{"formula": "amorphous TiO₂-La₂O₃-Nb₂O₅ (molar ratio 63.9:23.8:12.2)", "xc": "ML-r²SCAN", "remark": "a learned potential made the glass", "ε_s": 25.8}
{"formula": "amorphous SrO-SiO₂-B₂O₃ (molar ratio 46.9:41.3:11.7)", "xc": "ML-r²SCAN", "remark": "a learned potential made the glass", "ε_s": 8.3}